# Learned estimates of DFT results (not calculations)

We ran ML-r²SCAN on CsY$_5$TaH$_5$C$_8$ in C2/m and found that its average interband dielectric loss factor ε″ over the 800–2500 nm band is 11.5.
We ran ML-r²SCAN on TaPtNiZn in F$\bar{4}$3m and found that its average interband dielectric loss factor ε″ over the 800–2500 nm band is 32.0.
We ran ML-r²SCAN on Sr3Y7Si6Sn2Ir2 in P-4m2 and found that its average interband dielectric loss factor ε″ over the 800–2500 nm band is 20.5.
We ran ML-r²SCAN on ScPt$_2$Ga$_2$ in P4/nmm and found that its average interband dielectric loss factor ε″ over the 800–2500 nm band is 40.4.
We ran ML-r²SCAN on La4ZnAl3 in R-3m and found that its average interband dielectric loss factor ε″ over the 800–2500 nm band is 30.9.
We ran ML-r²SCAN on YMg$_3$Cu$_4$Sn$_2$Rh in C2/m and found that its average interband dielectric loss factor ε″ over the 800–2500 nm band is 35.9.
When ZrTa$_{10}$Zn$_2$Ga$_4$Ru$_5$ in P4/mmm is calculated with ML-r²SCAN, the average interband dielectric loss factor ε″ over the 800–2500 nm band is 38.8.
When Ni14CuZn in Amm2 is calculated with ML-r²SCAN, the average interband dielectric loss factor ε″ over the 800–2500 nm band is 41.5.
When ScHfZn$_2$ in P4/mmm is calculated with ML-r²SCAN, the average interband dielectric loss factor ε″ over the 800–2500 nm band is 18.3.
When Sc$_4$AsP$_3$ in Cmmm is calculated with ML-r²SCAN, the average interband dielectric loss factor ε″ over the 800–2500 nm band is 8.1.
We ran ML-r²SCAN on W$_3$Mn$_3$N in Fd$\bar{3}$m and found that its average interband dielectric loss factor ε″ over the 800–2500 nm band is 50.1.
When ScNb$_{11}$ in P6/mmm is calculated with ML-r²SCAN, the average interband dielectric loss factor ε″ over the 800–2500 nm band is 60.8.